# Values estimated by a neural network for materials that may not exist (not calculations)

Zn(0001) (P63/mmc)/Cu2CdSiTe4(103) (I-42m) | ML-r2SCAN+rVV10 with HSE06 band edges (remark: this method failed a lab check) | Schottky barrier to the conduction band: 0.65 eV
NiSb(0001) (P63/mmc)/AgScSe2(0001) (P-3m1) | ML-r2SCAN+rVV10 with HSE06 band edges (remark: this method failed a lab check) | Schottky barrier to the conduction band: 0.54 eV